Surrogate-model predictions for known or invented materials:

- AlAs/In0.1875Al0.3125Ga0.5As on MgS(001): ML-HSE06 with spin–orbit coupling (remark: this method failed a lab check) hole barrier from the first layer into the second -0.48 eV
- MgPd on ZnO(000-1): ML-r²SCAN with HSE06 band edges (remark: this method failed a lab check) electron barrier 0.12 eV
- Sr3V9Ag4Sn2Pd2O28 in P-1: ML-HSE06 electronic permittivity 6.24
- In0.375Ga0.625P/Si0.5Ge0.5 on Si0.25Ge0.75(001): ML-HSE06 with spin–orbit coupling (remark: this method failed a lab check) hole barrier from the first layer into the second -0.55 eV
- trigonal Zr2Ga2Te5 (0001) surface in P-3m1, #164: ML-r²SCAN+rVV10 surface energy 0.14 J/m²
- tetragonal ordered Cd0.5Zn0.5Se in I-42d, #122: ML-r²SCAN+rVV10 formation energy -0.77 eV per atom
- Cd2BeSe3 in Cmc21: ML-r²SCAN+rVV10 hole mass 0.83 m_e
- monoclinic PbHSe in P2_1/c, #14: ML-r²SCAN+rVV10 formation energy -0.32 eV per atom